crystal; symmetry; functional; effective electron mass in the c direction [m_0]
As₃CaF₁₅; P2₁2₁2₁; ML-r2SCAN; 4.5
C₁₂H₃₆GaCl₃O₆S₆; R-3; ML-r2SCAN+rVV10; 3.1
Br₆LiRb₂V; P-3m1; ML-r2SCAN+U+rVV10; 6.4
CaGe2O5; Pbam; ML-r2SCAN; 0.34
P₄Sc₂Sr₃; C2/c; ML-r2SCAN+rVV10; 1.18
B₂MnO₆Sn; R-3; ML-r2SCAN+U; 0.66
CuPtSbBr3; P212121; ML-r2SCAN; 1.02
MgSe₃; P-42₁m; ML-r2SCAN+rVV10; 0.70
Ca₃P₂Si; Pnma; ML-r2SCAN; 1.35
AsKLi₂O₄; I-42m; ML-r2SCAN; 0.54
BiPd2Cl11; I4/mcm; ML-r2SCAN; 0.96
LaS₄SnTi; Imma; ML-r2SCAN; 1.60
AgFPbS; Pca2₁; ML-r2SCAN; 0.55
Fr₄Mn₃Pd₃S₈; Fmmm; ML-r2SCAN+rVV10; 3.4
CaO₃Ti; P6₃/mmc; ML-r2SCAN; 0.88
ordered Rb₁.₅Li₀.₅PtCl₃F₃; P321; ML-r2SCAN; 2.21
H₉Li₄Ta; R3; ML-r2SCAN; 1.51
AsPH₈C₃O; P2₁; ML-r2SCAN+rVV10; 1.78
Ba₂FeO₆Po; R3; ML-r2SCAN+U; 0.76
CrF₆Rb; R-3m; ML-r2SCAN+U; 13.5
As₃Ba₃OTa; Pnma; ML-r2SCAN; 1.30
Ag₆Al₂Bi₃InO₁₂; P-1; ML-r2SCAN; 0.68
Cs₂NiP₂; Cmcm; ML-r2SCAN+rVV10; 0.71
Ag₇Li₂O₇Sc₇Se₁₆Sr₇; Cmcm; ML-r2SCAN; 2.51